Estimates from a network trained on simulations for known or invented materials (not simulated directly):

compound, symmetry, system, theory, remark, result
Ba0.5Ca0.5Sn0.5Ti0.5O3/BaHf0.5Ti0.5O3 on La0.5Bi0.5ScO3(001), -, -, an ML model of a dielectric-dependent hybrid+SOC, this method failed a lab check, conduction-band offset (BaHf₀.₅Ti₀.₅O₃ minus Ba₀.₅Ca₀.₅Sn₀.₅Ti₀.₅O₃) -0.43 eV
Zr, P6₃/mmc, isolated Sc solute atom, ML-r2SCAN meta-GGA, -, solution energy referenced to the solute's elemental chemical potential -0.02 eV
Ibam Ba2ZnBi2(010) on P-4m2 InGaAs2(112) [zincblende (110)], -, -, ML-r2SCAN+rVV10 with HSE06 band edges, -, valence-band offset (Ba₂ZnBi₂ minus InGaAs₂) 0.71 eV
Ba5SrTe2O12, I41/a, -, ML-r2SCAN+U, -, B0 96 GPa
bilayer As₂O₃, -, -, ML-r2SCAN+rVV10, this method failed a lab check, reversible work of separation per unit interface area 0.285 J/m²
InAl2Zn, Fm-3m, -, ML-r2SCAN meta-GGA, -, rigidity modulus 14.3 GPa
InHgAgSe₃, Cm, -, ML-r2SCAN+rVV10, -, "isotropic average of the lattice thermal conductivity tensor at 300 K without isotopic disorder (phonon Boltzmann equation, r2SCAN meta-GGA) 0.44 W/(m K)"
BeCsGeSe₃(100), P222₁, -, ML-r2SCAN meta-GGA, -, surface energy 0.19 J/m²
CaSe₂, I4/mcm, -, ML-r2SCAN meta-GGA, -, effective mass of holes 0.40 m_e
Ni(111)/NiSi₂(111) (fluorite structure) interface, -, -, ML-r2SCAN+rVV10, this method failed a lab check, interfacial cleavage energy 3.68 J/m²
Ag(111) on BeO(11−20) (wurtzite structure), -, -, ML-r2SCAN+rVV10 with HSE06 band edges, -, electron barrier height 4.98 eV
Pt₂Sn₆FeSr₆Ba₂, P3m1, -, ML-r2SCAN+rVV10, -, rigidity modulus 20.9 GPa
BaAs₂Se₆(40-1), C2/m, -, ML-r2SCAN+rVV10, -, valence band maximum below the vacuum level 5.30 eV
GaSc₂N₃, P-3m1, Ga_N defect, ML-DD-RSH-CAM, further charges may be stable, (+1/0) donor level above the valence band 1.64 eV
Be₄LiP₃, Cmcm, -, ML-r2SCAN meta-GGA, -, electron band mass 0.35 m_e
K2U3O8(TeO3)2, P-1, -, ML-r2SCAN+U, -, rigidity modulus 21.3 GPa